Machine-learning estimates, not calculations

Task: estimate the ML-estimated HSE06 result for a complex of Sb at a site normally held by Ge and Br on the Ge sublattice at nearest-neighbour separation in zinc-blende SiGe [F-43m] (an ordered alloy) (remark: shallow levels aren't counted).
Answer: +2/0 charge-state transition energy above the VBM 0.75 eV

Task: estimate the surrogate r2SCAN result for substitutional I on the O sublattice diffusing with a O vacancy in charge state +1 in HfO2 [P21/c] (monoclinic).
Answer: migration enthalpy 3.05 eV